# Estimates from a network trained on simulations (not simulated directly)

compound & symmetry & system & functional & remark & result \\
\hline
amorphous SiO2/HfO2 with an oxide layer of 50% Lu and 50% Ca & - & - & ML-DFT (r2SCAN) & a learned potential made the glass; this method failed a lab check; the HfO2 is largely crystalline & threshold shift -0.595 V \\
orthorhombic PbSb2S4 & No. 62 & - & ML-DFT (r2SCAN) & - & predicted band gap 1.41 eV \\
SrF2(110)/Rh(001) interface & - & - & ML-r2SCAN+rVV10 & this method failed a lab check & work of separation 0.64 J/m² \\
amorphous P0.7Be0.3O1.35/SiGe heterojunction & - & - & ML-r2SCAN with hybrid band edges & a learned potential made the glass; this method failed a lab check & electron barrier 4.03 eV \\
monolayer WSSe (Se side down) on In(101) & - & - & ML-r2SCAN+rVV10 & - & unrelaxed work of separation 0.40 J/m² \\
rhombohedral LaAl(BTe3)2 & No. 148 & (10-14) surface plane & ML-DFT (r2SCAN) & - & ionization potential 5.36 eV \\
Ti3Mg gate electrode on amorphous HfO2 & - & - & ML-DFT (r2SCAN) & a learned potential made the glass; this method failed a lab check & effective work function 3.39 eV \\
trigonal Pt2P & No. 164 & - & ML-r2SCAN+D4 & - & formation energy -0.36 eV/atom \\
orthorhombic BaSn(SO4)2 & No. 62 & - & ML-DFT (r2SCAN) & - & predicted band gap 4.74 eV \\
tetragonal Au2Pb3 & No. 127 & - & ML-DFT (r2SCAN) & - & bulk modulus 62 GPa \\
monoclinic Ir2Ge5 & No. 15 & - & ML-DFT (r2SCAN) & - & plasma frequency 3.14 eV \\
MgAs4 & P41212 & C on As's site & ML-hybrid DFT (HSE06) & further charges may be stable & transition level above valence band (0/-1) 0.49 eV \\